NiBiAsSe3 in Pma2, 300 K
functional: ML-DFT (r2SCAN)
lattice thermal conductivity κ_l in the absence of isotopic disorder: 1.40 W/m-K

BiIn2AlSe6 in P21/m
functional: ML-r2SCAN+rVV10
direction-averaged phonon thermal conductivity of the isotopically pure crystal at 300 K from the Boltzmann transport equation with r2SCAN: 1.28 W/m-K

Ba2InO3I in P4/nmm, 300 K
functional: ML-DFT (r2SCAN)
lattice thermal conductivity κ_l in the absence of isotopic disorder: 1.89 W/m-K

Ba4O3F2 in C2/m, 300 K
functional: ML-DFT (r2SCAN)
lattice thermal conductivity κ_l in the absence of isotopic disorder: 2.15 W/m-K

B2Sb3RuSe3S6 in Pc
functional: ML-r2SCAN+rVV10
direction-averaged phonon thermal conductivity of the isotopically pure crystal at 300 K from the Boltzmann transport equation with r2SCAN: 1.59 W/m-K

CaMgGe2S6 in C2/c
functional: ML-DFT (r2SCAN)
direction-averaged phonon thermal conductivity of the isotopically pure crystal at 300 K from the Boltzmann transport equation with r2SCAN: 2.03 W/m-K

C10H11ClO3 in Cc
functional: ML-DFT (r2SCAN)
direction-averaged phonon thermal conductivity of the isotopically pure crystal at 300 K from the Boltzmann transport equation with r2SCAN: 1.23 W/m-K

RbKCdH4 in Cmcm, temperature: 300
functional: ML-DFT (r2SCAN)
direction-averaged phonon thermal conductivity of the isotopically pure crystal at 300 K from the Boltzmann transport equation with r2SCAN: 1.61 W/m-K